Estimated by a model fitted to DFT

When Zn on Ga's site next to interstitial Co in wurtzite GaN [P63mc] is calculated with estimated HSE (remark: shallow levels aren't counted), the E(+1/0) - E_VBM is 1.97 eV.
When an In_O-Sn_In pair in c-In2O3 is calculated with ML-estimated HSE (remark: shallow levels aren't counted), the E(+6/+4) - E_VBM is 0.82 eV.
We ran surrogate HSE on Si on Sn's site next to a vacancy of Sn in rutile SnO2 [P42/mnm] and found that its binding energy (p-type limit, EF = Ev, positive = bound) is 1.55 eV.
We ran surrogate r²SCAN on Ba migration by the interstitial mechanism in ZnSe [F-43m] (zinc-blende, charge +2) and found that its migration barrier is 1.16 eV.
When an I_S-Mo_W pair in 2H-WS2 is calculated with ML-HSE, the binding energy (neutral pair from neutral constituents, positive = bound) is -0.06 eV.
We ran ML-estimated HSE on Sc on Mo's site next to interstitial S in 2H-MoS2 [P63/mmc] and found that its binding energy ((Sc_Mo-S_i)′′ formed from Sc_Mo′′ + S_i×, positive = bound) is 0.64 eV.
When a Se_Ge-O_i pair in diamond-cubic Ge [Fd-3m] is calculated with estimated HSE, the binding energy (p-type limit, EF = Ev, positive = bound) is 0.25 eV.
We ran estimated HSE on a N_Ge-Sn_Ge pair in zinc-blende Si0.5Ge0.5 (ordered alloy phase) and found that its binding energy ((N_Ge-Sn_Ge)× formed from N_Ge× + Sn_Ge×, positive = bound) is 0.23 eV.
We ran ML-predicted HSE on a Si_Ga-Y_Ga pair in monoclinic Ga2O3 and found that its binding energy (EF = Ev + Eg/2, positive = bound) is 0.1 eV.
We ran estimated HSE on Ca on Al's site next to Sr on Al's site in alpha-Al2O3 [R-3c] and found that its binding energy ((Ca_Al-Sr_Al)• formed from Ca_Al× + Sr_Al•, positive = bound) is 1 eV.
We ran ML-estimated HSE on a Be_Hf-O_Hf pair in ferroelectric orthorhombic HfO2 (remark: shallow levels aren't counted) and found that its E(-2/-3) - E_VBM is 3.49 eV.
When Sn on Ti's site next to interstitial Cu in anatase TiO2 [I41/amd] is calculated with ML-predicted HSE (remark: shallow levels aren't counted), the E(+2/+1) - E_VBM is 2.05 eV.
When a Si_C-F_i pair in C [Fd-3m] is calculated with surrogate HSE, the binding energy (neutral pair from neutral constituents, positive = bound) is 0.55 eV.
We ran estimated HSE on Te on S's site next to a vacancy of Zn in zinc-blende ZnS [F-43m] and found that its binding energy ((Te_S-V_Zn)× formed from Te_S× + V_Zn×, positive = bound) is 1.7 eV.
We ran estimated HSE on an Al_Si-Be_C pair in 4H-SiC [P6_3mc] (remark: shallow levels aren't counted) and found that its E(-2/-3) - E_VBM is 2.8 eV.
When a V_N-Fe_i pair in wurtzite AlN [P6_3mc] is calculated with ML-estimated HSE (remark: shallow levels aren't counted), the E(+2/+1) - E_VBM is 2.28 eV.
When Ge on Ti's site next to Sn on Sr's site in tetragonal SrTiO3 [I4/mcm] is calculated with ML-estimated HSE, the binding energy ((Ge_Ti-Sn_Sr)× formed from Ge_Ti× + Sn_Sr×, positive = bound) is -0.07 eV.
We ran estimated HSE on a Ge_Si-P_O pair in alpha-quartz SiO2 and found that its binding energy ((Ge_Si-P_O)•••• formed from Ge_Si× + P_O••• + h⁺, positive = bound) is 2.19 eV.
When an Ag_Y-Ni_Y pair in C-type Y2O3 is calculated with ML-estimated HSE, the binding energy ((Ag_Y-Ni_Y)′′ formed from Ag_Y′ + Ni_Y′, positive = bound) is 0.37 eV.
When a B_Si-Mo_Si pair in zircon-type HfSiO4 is calculated with ML-HSE, the binding energy (n-type limit, EF = Ec, positive = bound) is -0.59 eV.
When a S_O-Ni_i pair in wurtzite ZnO [P6_3mc] is calculated with ML-HSE, the binding energy (n-type limit, EF = Ec, positive = bound) is 0.15 eV.
We ran ML-estimated HSE on a Zn_Zr-Cr_i pair in ordered Hf0.5Zr0.5O2 [Pc] (ordered alloy phase) (remark: shallow levels aren't counted) and found that its E(+1/0) - E_VBM is 2.68 eV.
When a C_Ga-Na_Ga pair in CuAu-I ordered In0.5Ga0.5As (ordered alloy phase) is calculated with estimated HSE, the binding energy ((C_Ga-Na_Ga)× formed from C_Ga• + Na_Ga′, positive = bound) is 0.9 eV.
We ran surrogate HSE on a Sn_Si-Be_i pair in c-Si and found that its binding energy (neutral pair from neutral constituents, positive = bound) is 0.24 eV.
When an Ag_Ga-Li_i pair in zinc-blende GaAs [F-43m] is calculated with estimated HSE, the binding energy ((Ag_Ga-Li_i)′ formed from Ag_Ga′′ + Li_i•, positive = bound) is 0.85 eV.
When Be on B's site next to Ge on B's site in cubic BAs [F-43m] is calculated with ML-estimated HSE, the binding energy ((Be_B-Ge_B)× formed from Be_B′ + Ge_B•, positive = bound) is 0.44 eV.
When an As_O-Ta_Zr pair in baddeleyite (ZrO2) is calculated with ML-estimated HSE (remark: shallow levels aren't counted), the E(+6/+4) - E_VBM is 1.65 eV.
When migration of the barium interstitial in zircon-type ZrSiO4 [I4_1/amd] (q = +2) is calculated with estimated r²SCAN, the migration barrier is 0.49 eV.
When Ge on Al's site next to Mg on La's site in rhombohedral LaAlO3 [R-3c] is calculated with ML-estimated HSE (remark: shallow levels aren't counted), the E(+1/0) - E_VBM is 0.25 eV.
We ran estimated HSE on an In_Al-O_As pair in zinc-blende AlAs [F-43m] and found that its binding energy (EF = Ev + Eg/2, positive = bound) is 0.43 eV.
We ran estimated HSE on the complex formed by an interstitial chromium atom and an interstitial vanadium atom in InGaZnO4 [P2/m] (ordered alloy phase) (remark: shallow levels aren't counted) and found that its E(+1/0) - E_VBM is 2.88 eV.
We ran estimated HSE on a Sb_Cu-Ta_Cu pair in Cu2O [Pn-3m] (remark: shallow levels aren't counted) and found that its E_CBM - E(+1/0) is 0.42 eV.